Calculated results with some random noise added

Compound & Symmetry & Case & Functional & Remark & Result \\
\hline
4H-silicon carbide & - & As$_\text{Si}$–Vac$_\text{Si}$ & approximate HSE06 hybrid DFT & As_Si–v_Si can rearrange into a lower defect & transition level above valence band (-1/-2) 2.4 eV \\
zinc-blende ZnSe & F-43m & N on Se's site next to N on Se's site & approximate HSE06 hybrid DFT & the host may rearrange around N_Se–N_Se(+2) & transition level above valence band (+3/+2) 0.31 eV \\
HZO & Pc, #7 & La$_\text{Hf}$–W$_\text{Hf}$, ordered alloy phase & approximate HSE06 hybrid DFT & some electrons of La_Hf–W_Hf(-4) may be the host's own; some electrons of La_Hf–W_Hf(-5) may be the host's own; La_Hf–W_Hf(-5) may not be converged & transition level above valence band (-4/-5) 4.98 eV \\
silicon & - & Ga$_\text{Si}$–Sn$_\text{Si}$ & approximate HSE06 hybrid DFT & - & binding energy (positive if they attract) (Ga_Si(-1) + Sn_Si(0) → Ga_Si–Sn_Si(-1)) 0 eV \\